{"compound": "SnAgY3S7", "space_group": "P6_3, No. 173", "method": "ML-r2SCAN+rVV10", "bulk modulus [GPa]": 64}
{"compound": "GaRhTh", "space_group": "P-62m, No. 189", "system": "(11-20) surface", "method": "ML-DFT-PBEsol", "surface energy γ [J m-2]": 1.51}
{"compound": "GaSc4C2", "space_group": "Cmcm, No. 63", "method": "ML-DFT-r2SCAN", "bulk resistivity at room temperature [μΩ cm]": 63}
{"compound": "Zr10Ge3AsPPb3", "space_group": "P3m1, No. 156", "method": "ML-DFT-r2SCAN", "bulk modulus [GPa]": 116}
{"compound": "LiRb2BP2", "space_group": "C2/m, No. 12", "system": "B antisite on the Li site, in the growth that favours it most", "method": "ML-r2SCAN with HSE06 band edges", "remark": "further charges may be stable", "energy of defect formation with the Fermi level at the gap centre [eV]": 2.58}
{"compound": "stack with a mixed oxide of titanium (50%) and zirconium (50%) between amorphous SiO2 and amorphous HfO2", "method": "ML-DFT-r2SCAN", "remark": "a learned potential made the glass; this method failed a lab check; the HfO2 is largely crystalline", "ΔVt [V]": -0.059}
{"compound": "Cu6BaP4", "space_group": "I4/mmm, No. 139", "system": "(105) surface", "method": "ML-RPBE", "N adsorption energy (RPBE) [eV]": 0.62}
{"compound": "CuRhNb2", "space_group": "P4/mmm, No. 123", "method": "ML-DFT-r2SCAN", "ΔH_f [eV atom⁻¹]": -0.19}
{"compound": "cubic Dy2O3(110)/cubic BaTe(100) interface", "method": "ML-r2SCAN+rVV10 with HSE06 band edges", "remark": "4f levels left out", "valence band discontinuity ΔE_v (positive if higher in the film) [eV]": -2.23}
{"compound": "orthorhombic BiNbO4(010)/cubic LaAlO3(100) interface", "method": "ML-r2SCAN+rVV10 with HSE06 band edges", "valence band discontinuity ΔE_v (positive if higher in the film) [eV]": -0.26}
{"compound": "NbZnAsO6", "space_group": "P-31c, No. 163", "method": "ML-DFT-r2SCAN", "bulk modulus [GPa]": 154}
{"compound": "BiAgCs2", "space_group": "Cmcm, No. 63", "system": "Cs antisite on the Ag site, in the growth that favours it most", "method": "ML-r2SCAN+rVV10 with HSE06 band edges", "remark": "further charges may be stable", "energy of defect formation with the Fermi level at the gap centre [eV]": 1.05}
{"compound": "amorphous B0.6Hf0.4O1.7 on monolayer MoS2", "method": "ML-r2SCAN with hybrid band edges", "remark": "a learned potential made the glass; this method failed a lab check", "conduction band offset (insulator minus the semiconductor) [eV]": 2.66}
{"compound": "ScGaO3", "space_group": "C2/c", "system": "(001) surface, from the bulk band edges", "method": "ML-DFT-r2SCAN", "valence band maximum below the vacuum level [eV]": 6.76}
{"compound": "hexagonal Ti(10-10)/cubic Co2FeAl(111) stack", "method": "ML-r2SCAN+rVV10", "remark": "this method failed a lab check", "interface separation energy [J m-2]": 5.55}
{"compound": "cubic Ag(111) deposited on orthorhombic CoAsS(010)", "method": "ML-r2SCAN+rVV10 with HSE06 band edges", "remark": "this method failed a lab check", "n-type barrier height [eV]": 0.77}